Within an ML model of a dielectric-dependent hybrid + spin-orbit coupling, the Ca0.5Pb0.5Zr0.5Sn0.5O3/SrSn0.75Zr0.25O3 heterojunction on a (001) SrTiO3 substrate (remark: this method failed a lab check) is found to have a CBO (SrZr0.25Sn0.75O3 − Ca0.5Pb0.5Zr0.5Sn0.5O3) of -0.25 eV.
Within ML-r²SCAN+U, triclinic Mn15Si8O32 (P1, #1) (remark: without LO-TO splitting) is found to have a highest optical phonon frequency at Γ of 1007 cm^-1.
Within ML-r²SCAN+rVV10 with HSE06 band edges, P-4m2 HgCdTe2(001) [zincblende (100)] on Cmcm InPO4(010) is found to have a VBO (HgCdTe2 − InPO4) of 3.40 eV.
Within ML-r²SCAN+rVV10 with HSE06 band edges, As(01-12)/single-layer WSi2N4 (remark: this method failed a lab check) is found to have a Schottky barrier Φ_n of 1.42 eV.
Within ML-HSE06 + spin-orbit coupling, the Si/ZnTe0.4375S0.5625 heterojunction on a (110) Ge substrate (remark: this method failed a lab check) is found to have a CBO (ZnS0.5625Te0.4375 − Si) of 0.58 eV.
LaHfSbO5 (P21/m) was studied in ML-r²SCAN+rVV10, where its m_e* equals 0.95 mₑ.
the BaTiO3/CaGe0.5Zr0.5O3 heterojunction on a (001) BaZr0.5Ti0.5O3 substrate was studied in an ML model of a dielectric-dependent hybrid + spin-orbit coupling (remark: this method failed a lab check), where its CBO (CaZr0.5Ge0.5O3 − BaTiO3) equals 2.23 eV.
Sn on Ga's site in BaSr2GaO4F (I4/mcm) was studied in ML-r²SCAN with HSE06 band edges (remark: further charges may be stable), where its E(+1/0) - E_VBM equals 4.24 eV.